Estimates from a network trained on simulations for possibly hypothetical materials (not calculations):

We ran ML-r2SCAN+rVV10 on ordered Bi<sub>4</sub>SbTe<sub>1.5</sub>Se<sub>1.5</sub>As (No. 11) and found that its static permittivity is 83.
We ran ML-r2SCAN on CaAl2B28 (P1) and found that its static permittivity is 14.7.
We ran ML-r2SCAN on YB5O9 (P21/c) and found that its static permittivity is 6.8.
We ran ML-r2SCAN and r2SCAN+rVV10 on SbCl<sub>3</sub> (No. 62) and found that its static permittivity is 14.7.